{"compound": "Si30Ag23In47 glass", "method": "ML-r2SCAN", "remark": "a learned potential made the glass", "static dielectric constant": 23}
{"compound": "amorphous Sn76Zn16As8 oxide", "method": "ML-r²SCAN+rVV10", "remark": "a learned potential made the glass", "density [g/cm³]": 6.3}
{"compound": "interface of Zn0.8125Mg0.1875Se0.0625Te0.9375 with CdMgSe (Cd fraction 0.5625), (001) orientation, at the in-plane lattice constant of Zn0.125Cd0.875Se", "method": "ML-HSE06+SOC", "remark": "this method failed a lab check", "conduction-band edge of the second layer above that of the first layer [eV]": -0.9}
{"compound": "amorphous Al39Si26B20Ca15 oxide", "method": "ML-r²SCAN+rVV10", "remark": "a learned potential made the glass", "ΔE_form [eV per atom]": -3.1}
{"compound": "C11H12N2O4S", "space_group": "P-1", "method": "ML-r²SCAN+rVV10", "heat of formation [eV per atom]": -0.3}
{"compound": "amorphous Mg0.96Hf0.04O0.61N0.287", "method": "ML-r2SCAN", "remark": "a learned potential made the glass", "static dielectric constant": 12}
{"compound": "amorphous Ge18Ga71Se11", "method": "ML-HSE06", "remark": "a learned potential made the glass", "predicted band gap excluding tail states [eV]": 1.8}
{"compound": "Ca3Ga2As4", "space_group": "Iba2, no. 45", "system": "(110) surface plane", "method": "ML-r2SCAN", "surface energy per unit area [J/m²]": 0.7}
{"compound": "amorphous Sb24Si13Ge12Te28Se23", "method": "ML-r²SCAN+D3", "remark": "a learned potential made the glass", "predicted band gap excluding tail states [eV]": 1.3}
{"compound": "Si(111) (Fd-3m) with a BaO2(001) (I4/mmm) overlayer", "method": "ML-r²SCAN+rVV10 with HSE06 band edges", "valence-band edge of the film above that of the substrate [eV]": -0.7}
{"compound": "Ta2Pd2GaB", "space_group": "I-42d, no. 122", "method": "ML-G0W0 with spin-orbit coupling", "predicted energy band gap [eV]": 0.6}
{"compound": "amorphous Co39Si35Ti21Al5 oxide", "method": "ML-r2SCAN", "remark": "a learned potential made the glass", "static dielectric constant": 10}
{"compound": "Cs2Ba2USe2S4", "space_group": "P-1, no. 2", "method": "ML-r2SCAN", "ε(0)": 12}
{"compound": "CaHfCu4SiNiO10", "space_group": "P-1, no. 2", "method": "ML-r²SCAN+U", "heat of formation [eV per atom]": -2.0}
{"compound": "ZnBe4PtO7", "space_group": "P63mc", "method": "ML-r2SCAN", "predicted energy band gap [eV]": 3.0}
{"compound": "Hf3Cu6Sn8O23", "space_group": "P1, no. 1", "method": "ML-r²SCAN0", "ε(0)": 18}
{"compound": "CaMoO4", "space_group": "I41/amd", "method": "ML-r2SCAN", "G-modulus [GPa]": 28}
{"compound": "ZnSe(110) with a HfGe overlayer", "method": "ML-r²SCAN with HSE06 band edges", "remark": "this method failed a lab check", "n-SBH [eV]": 0.6}
{"compound": "Bi(0001) deposited on SrVO3(110)", "method": "ML-r²SCAN+rVV10", "remark": "this method failed a lab check", "work of separation [J/m²]": 0.4}
{"compound": "ML MoSSe (S side down) contacted by MoN(110)", "method": "ML-r²SCAN+rVV10", "rigid work of separation [J/m²]": 1.5}
{"compound": "amorphous 48.4TiO2–23.1ZrO2–9.9Al2O3–18.7HfO2 (mol%)", "method": "ML-r²SCAN+rVV10", "remark": "a learned potential made the glass", "density [g/cm³]": 5.2}
{"compound": "Na2TaSbO6", "space_group": "R3, no. 146", "method": "ML-r2SCAN", "r2SCAN high-frequency relative permittivity": 3.7}
{"compound": "NbTi2Pd3", "space_group": "P4/mmm, no. 123", "method": "ML-r2SCAN", "free-carrier plasma frequency [eV]": 4.8}
{"compound": "amorphous Ge14Sb4S57Te25", "method": "ML-r²SCAN with HSE06's shift", "remark": "a learned potential made the glass; this method failed a lab check", "predicted Eg (Tauc) [eV]": 1.2}